## amorphous Si₃₄.₂Sr₇O₂₅.₃N₃₃.₅
ML-DFT (r2SCAN) results
remark: a learned potential made the glass
low-frequency dielectric constant: 8.5